PdBi on amorphous SiO2 / ML-r²SCAN (remark: a learned potential made the glass; this method failed a lab check) / WF_eff 4.0 eV